CN<sub>5</sub>ThTi<sub>2</sub>Zr in P1; ML-r2SCAN meta-GGA; hydrostatic bulk modulus: 184 GPa
CdIn<sub>5</sub>Rh<sub>6</sub> in Cmmm; ML-r2SCAN meta-GGA; hydrostatic bulk modulus: 171 GPa
MgRuZn<sub>3</sub> in I4mm; ML-r2SCAN meta-GGA; hydrostatic bulk modulus: 105 GPa
La<sub>2</sub>PtY in Pnma; ML-r2SCAN meta-GGA; hydrostatic bulk modulus: 44 GPa